Surrogate-model predictions

[ML-predicted r²SCAN+rVV10] Sc₂Se₃(001) [Fddd] covered by YH₂(110) [Fm-3m] (remark: this method failed a lab check: work of separation): work of interfacial separation = 1.34 J/m^2
[ML-predicted r²SCAN+rVV10] Y₂Ge₂O₇(001) [P4₃2₁2] covered by MoO₂(001) [P4₂/mnm] (remark: this method failed a lab check: work of separation): work of interfacial separation = 1.75 J/m^2
[ML-predicted r²SCAN+rVV10] KTaO₃(110) [Pm-3m] covered by InP(100) [F-43m]: work of interfacial separation = 0.92 J/m^2
[ML-predicted r²SCAN+rVV10] SrV₂O₆(100) [Pnma] covered by Bi₂Se₃(0001) [R-3m]: work of interfacial separation = 0.17 J/m^2
[ML-predicted r²SCAN+rVV10] Rh(111) [Fm-3m] covered by TaN(100) [Fm-3m]: work of interfacial separation = 4.38 J/m^2
[ML-predicted r²SCAN+rVV10] TaO₂(100) [P4₂/mnm] covered by NbGe₂(10-11) [P6₂22]: work of interfacial separation = 1.86 J/m^2
[ML-predicted r²SCAN+rVV10] Al(111) [Fm-3m] covered by ScB₁₂(100) [Fm-3m]: work of interfacial separation = 2.73 J/m^2
[ML-predicted r²SCAN+rVV10] Li₃Sb(111) [Fm-3m] covered by IrO₂(101) [P4₂/mnm] (remark: this method failed a lab check: work of separation): work of interfacial separation = 1.81 J/m^2
[ML-predicted r²SCAN+rVV10] HfW₂(111) [Fd-3m] covered by LaRh₂(111) [Fd-3m]: work of interfacial separation = 5.06 J/m^2
[ML-predicted r²SCAN+rVV10] Pm-3m FeCo(110) on C2 BaTi2O5(10-1) (remark: this method failed a lab check: work of separation): work of interfacial separation = 1.47 J/m^2
[ML-predicted r²SCAN+rVV10] MgH₂(101) [P4₂/mnm] covered by Na(110) [Im-3m] (remark: this method failed a lab check: work of separation): work of interfacial separation = 0.51 J/m^2
[ML-predicted r²SCAN+rVV10] P-3m1 Co2AlSi2(0001) on P4mm PbTiO3(100) (remark: this method failed a lab check: work of separation): work of interfacial separation = 1.19 J/m^2
[ML-predicted r²SCAN+rVV10] NbIr(100) [P4/mmm] covered by TiO(201) [C2/m]: work of interfacial separation = 3.73 J/m^2
[ML-predicted r²SCAN+rVV10] Hf₂Ge(101) [I4/mcm] covered by Zr₂Si(101) [I4/mcm]: work of interfacial separation = 3.85 J/m^2
[ML-predicted r²SCAN+rVV10] Mo₃B₂(100) [P4/mbm] covered by C(0001) [P6₃/mmc]: work of interfacial separation = 1.24 J/m^2
[ML-predicted r²SCAN+rVV10] Ca₂Al₂O₅(010) [Ima2] covered by Ti₅Si₃(10-10) [P6₃/mcm] (remark: this method failed a lab check: work of separation): work of interfacial separation = 2.56 J/m^2